# Output of a DFT surrogate for real and hypothetical materials (not calculations)

- NaCaGa4P4 (Aem2): ML-r2SCAN meta-GGA Poisson's ratio 0.229
- SrCrO3 (Pnma): ML-r2SCAN+U Poisson's ratio 0.262
- CaLa3Co8Sn3Ge (I-4): ML-r2SCAN meta-GGA Poisson's ratio 0.317
- Y6Ta5B30Ir3Ru (P-6m2): ML-r2SCAN meta-GGA Poisson's ratio 0.192